formula  symmetry  functional  onset of direct absorption at 10 per μm [eV]
magnesium gold manganese telluride MgAuMn$_2$Te$_4$  I-4  ML-r2SCAN+rVV10 shifted to the HSE06 gap  2.3
lithium copper neptunium telluride Li$_2$Cu$_2$NpTe$_4$  C2/m  ML-r2SCAN+rVV10 shifted to the HSE06 gap  1.4
C16H4N4Cl4  P-1  ML-r2SCAN+rVV10 shifted to the HSE06 gap  2.4
holmium tin palladium sulfide Ho$_4$SnPdS$_9$  Aea2  ML-r2SCAN shifted to the HSE06 gap  2.6
cesium manganese tungsten oxide CsMnWO$_6$  C2  ML-r2SCAN shifted to the HSE06 gap  2.8
Li$_2$PbSiSe$_4$  Cm  ML-r2SCAN shifted to the HSE06 gap with spin–orbit coupling  2.3
potassium lithium silver telluride K$_2$LiAgTe$_2$  Ibam  ML-r2SCAN shifted to the HSE06 gap  3.3
NaBC$_9$N$_3$F$_5$  P2$_1$/c  ML-r2SCAN shifted to the HSE06 gap  5.7
C15H8Au2O  Pmn21  ML-r2SCAN+rVV10 shifted to the HSE06 gap  3.1
gadolinium molybdenum oxide Gd$_4$Mo$_4$O$_{11}$  Pbam  ML-r2SCAN+U shifted to the HSE06 gap  1.7
magnesium technetium oxide MgTc$_2$O$_8$  P-3m1  ML-r2SCAN+rVV10 shifted to the HSE06 gap  4.8
Cs2Mn3Tl3Br12  I41/amd  ML-r2SCAN+rVV10 shifted to the HSE06 gap  3.2
ZnCdHSeF$_2$  P-1  ML-r2SCAN shifted to the HSE06 gap  4.1
AcPuN2I  P21/m  ML-r2SCAN+rVV10 shifted to the HSE06 gap  2.1
LaBeB5O10  P21/c  ML-r2SCAN shifted to the HSE06 gap  8.2
C$_{22}$H$_{30}$N$_{12}$NiS$_8$  P-1  ML-r2SCAN+rVV10 shifted to the HSE06 gap  2.6